an ML model of a dielectric-dependent hybrid with spin–orbit coupling gives the β-Ga1.75Al0.25O3/β-Ga2O3 interface on a (010) β-In0.25Ga1.75O3 substrate (remark: this method failed a lab check) an electron barrier from the first layer into the second of -0.22 eV. ML-r2SCAN, from the Fermi surface predicts that Y5Ge2Bi2 (Cmce) has a mean plasma frequency of 1.64 eV. ML-r2SCAN+rVV10 gives TiO2-Nb2O5 glass (molar ratio 91.3:8.7) (remark: a learned potential made the glass) a density of 4.07 g/cm³. ML-r2SCAN meta-GGA gives CaZr(AsO4)2 (C2/m) a mean electron effective mass of 1.03 electron masses.